Surrogate-model predictions

Crystal & Theory & Remark & Result \\
\hline
cubic SrHg (100) on top of hexagonal Mg (0001) & ML-predicted r²SCAN+rVV10 & - & separation work 1.49 J m⁻² \\
Os(0001) on LaAlO3(10−10) (rhombohedral perovskite structure) & ML-predicted r²SCAN+rVV10 & this method failed a lab check: a work of adhesion's change between two substrates & ideal work of separation (W$_{sep}$) 1.22 J m⁻² \\
tetragonal MnO$_2$ (100) on top of tetragonal CdSnP$_2$ (110) & ML-predicted r²SCAN+rVV10 & - & separation work 1.21 J m⁻² \\
CsCl-type YbPd (110) on top of tetragonal Tb$_2$O$_2$Te (101) & ML-predicted r²SCAN+rVV10 & this method failed a lab check: work of separation & separation work 1.35 J m⁻² \\
hexagonal TaSi$_2$ (10$\bar{1}$1) on top of orthorhombic SnS (100) & ML-predicted r²SCAN+rVV10 & this method failed a lab check: work of separation & separation work 1.04 J m⁻² \\
tetragonal Ti$_5$Te$_4$ (110) on top of tetragonal MoSi$_2$ (001) & ML-predicted r²SCAN+rVV10 & - & separation work 1.4 J m⁻² \\
β-Co (111) on top of rhombohedral CaPtF$_6$ (01$\bar{1}$2) & ML-predicted r²SCAN+rVV10 & this method failed a lab check: work of separation & separation work 0.85 J m⁻² \\
I-42d ZnGeP2(110) on C2/m AlNbO4(110) & ML-predicted r²SCAN+rVV10 & - & separation work 0.69 J m⁻² \\
ε-Cu$_{15}$Si$_4$ (100) on top of body-centered cubic Li (100) & ML-predicted r²SCAN+rVV10 & - & separation work 2.12 J m⁻² \\
cubic AuZn (100) on top of cubic MgAu (111) & ML-predicted r²SCAN+rVV10 & - & separation work 2.29 J m⁻² \\
cubic NiMnSb (100) on top of rhombohedral RbPrSe$_2$ (10$\bar{1}$1) & ML-predicted r²SCAN+rVV10 & this method failed a lab check: work of separation & separation work 0.86 J m⁻² \\
P-3m1 Ge2As2Te5(0001) on P63mc InN(0001)A & ML-predicted r²SCAN+rVV10 & - & separation work 1.08 J m⁻² \\
I4/mmm TiH2(101) on P42/mnm GeO2(101) & ML-predicted r²SCAN+rVV10 & this method failed a lab check: work of separation & separation work 2.5 J m⁻² \\
orthorhombic HfSi$_2$ (010) on top of trigonal SrZn$_2$P$_2$ (0001) & ML-predicted r²SCAN+rVV10 & this method failed a lab check: work of separation & separation work 2.29 J m⁻² \\
P63/mmc SrCuAs(10-10) on Ima2 Ba2In2O5(100) & ML-predicted r²SCAN+rVV10 & - & separation work 1.69 J m⁻² \\
L12 NbRh$_3$ (100) on top of rhombohedral Ni$_3$S$_2$ (10$\bar{1}$1) & ML-predicted r²SCAN+rVV10 & - & separation work 3.41 J m⁻² \\
tetragonal MgH$_2$ (110) on top of cubic AgBr (110) & ML-predicted r²SCAN+rVV10 & - & separation work 0.56 J m⁻² \\
Fm-3m Pt(100) on Fd-3m SrPd2(111) & ML-predicted r²SCAN+rVV10 & - & separation work 3.04 J m⁻² \\
rhombohedral NiS (11$\bar{2}$0) on top of orthorhombic Ir$_3$Si$_4$ (100) & ML-predicted r²SCAN+rVV10 & - & separation work 1.71 J m⁻² \\
orthorhombic CuSbS$_2$ (001) on top of layered perovskite Ca$_3$Ti$_2$O$_7$ (100) & ML-predicted r²SCAN+rVV10 & - & separation work 0.57 J m⁻² \\
cubic Nb$_3$Ge (110) on top of rhombohedral KPrS$_2$ (10$\bar{1}$4) & ML-predicted r²SCAN+rVV10 & this method failed a lab check: work of separation & separation work 1.42 J m⁻² \\
P-421m BaTe3(100) on R-3m Sr2NBr(0001) & ML-predicted r²SCAN+rVV10 & - & separation work 0.34 J m⁻² \\
Fm-3m Cu(111) on I4/mmm Cs2HgO2(101) & ML-predicted r²SCAN+rVV10 & this method failed a lab check: work of separation & separation work 0.35 J m⁻² \\
Ccce AuSn4(110) on P63/mmc Hf(10-10) & ML-predicted r²SCAN+rVV10 & - & separation work 2.88 J m⁻² \\
cubic SrHg (100) on top of orthorhombic Rh$_2$S$_3$ (100) & ML-predicted r²SCAN+rVV10 & this method failed a lab check: work of separation & separation work 2.71 J m⁻² \\
tetragonal FePt (001) on top of monoclinic Co$_2$Al$_9$ (011) & ML-predicted r²SCAN+rVV10 & - & separation work 4.44 J m⁻² \\
tetragonal ZrSiS (001) on top of face-centered cubic Pt (111) & ML-predicted r²SCAN+rVV10 & - & separation work 1.85 J m⁻² \\
cubic LaS (100) on top of cubic Ca$_3$SnO (100) & ML-predicted r²SCAN+rVV10 & this method failed a lab check: work of separation & separation work 0.82 J m⁻² \\
orthorhombic Pd$_3$B (010) on top of cubic Laves phase HfMo$_2$ (111) & ML-predicted r²SCAN+rVV10 & - & separation work 5.08 J m⁻² \\
delafossite PtCoO$_2$ (01$\bar{1}$2) on top of monoclinic Ni$_5$Ge$_3$ (100) & ML-predicted r²SCAN+rVV10 & - & separation work 2.41 J m⁻² \\
R-3m RbHoO2(0001) on Pbam PbZrO3(011) & ML-predicted r²SCAN+rVV10 & - & separation work 0.59 J m⁻² \\
Hf(0001) on PbO(001) (litharge structure) & ML-predicted r²SCAN+rVV10 & this method failed a lab check: a work of adhesion's change between two substrates & ideal work of separation (W$_{sep}$) 0.88 J m⁻² \\